Predictions of a model fitted to DFT for real and hypothetical materials (not first-principles results).

Q: What does ML-HSE06 give for a H6Li4O40P10Zr5(103) slab [No. 110] (from the bulk band edges)?
A: The E_vac − E_VBM is 8.59 eV.

Q: What does ML-r2SCAN give for an Al3O14Sr3TaTi2(10-10) slab [No. 150] (from the bulk band edges)?
A: The E_vac − E_VBM is 7.07 eV.

Task: estimate the ML-r2SCAN result for the (001) surface of Sc2TiFe2SiO10 [P-4m2] (from the bulk band edges).
Answer: E_vac − E_VBM 6.89 eV

Q: What does ML-r²SCAN+rVV10 give for the (102) surface of Cu2ZnSiTe4 [I-42m] (from the bulk band edges)?
A: The E_vac − E_VBM is 4.88 eV.

Task: estimate the ML-r2SCAN result for a Gd3S12Si3Tb(11-20) slab [No. 161] (from the bulk band edges) (remark: 4f levels left out).
Answer: E_vac − E_VBM 6.57 eV

Task: estimate the ML-HSE06 result for a F3KNi(221) slab [No. 221] (from the bulk band edges).
Answer: E_vac − E_VBM 8.28 eV

Q: What does ML-HSE06 give for the (100) surface of AlSnAsO4 [P-4m2] (from the bulk band edges)?
A: The E_vac − E_VBM is 5.82 eV.

Task: estimate the ML-HSE06 result for the (10-11) surface of Rb3ZnNi2F9 [P-3m1] (from the bulk band edges).
Answer: E_vac − E_VBM 7.58 eV

Q: What does ML-r2SCAN give for a Ca2O6SbY(0001) slab [No. 148] (from the bulk band edges)?
A: The E_vac − E_VBM is 4.35 eV.

Task: estimate the ML-r2SCAN result for a B2Ca2MgO6(110) slab [No. 12] (from the bulk band edges).
Answer: E_vac − E_VBM 5.10 eV

Q: What does ML-r2SCAN give for an ordered In0.5Al0.5N(101) slab [No. 122] (from the bulk band edges)?
A: The E_vac − E_VBM is 5.31 eV.

Task: estimate the ML-r2SCAN result for an InLiSSe(001) slab [No. 26] (from the bulk band edges).
Answer: E_vac − E_VBM 6.23 eV

Q: What does ML-r2SCAN give for a N3NbRa2(010) slab [No. 15] (from the bulk band edges)?
A: The E_vac − E_VBM is 2.19 eV.

Q: What does ML-HSE06 give for the (001) surface of Li2VO(Cl2O7) [P-1] (from the bulk band edges)?
A: The E_vac − E_VBM is 8.04 eV.

Q: What does ML-HSE06 give for a BrCaO3P(100) slab [No. 62] (from the bulk band edges)?
A: The E_vac − E_VBM is 8.33 eV.

Task: estimate the ML-r²SCAN+rVV10 result for an Ag2Te3Ti(40-1) slab [No. 12] (from the bulk band edges).
Answer: E_vac − E_VBM 5.03 eV